ML-r2SCAN predicts that the ZrOs/4H-SiC(000-1) interface has an interfacial energy γ of 2.07 J/m2.
ML-r2SCAN+rVV10 with HSE06 band edges gives P21/c Ba2Bi2O5(10-1) on P63/mmc MoSe2(0001) a valence band step from MoSe2 to Ba2Bi2O5 of 0.28 eV.
ML-r2SCAN predicts that Tm2TiO5 in Cmcm, #63 has a hole effective mass mp* of 1.68 m₀.
ML-r2SCAN+rVV10 gives InP(111)A (F-43m) with a TbNiSb(110) (F-43m) overlayer, fit 3 (remark: this method failed a lab check) an ideal work of separation of 1.72 J/m2.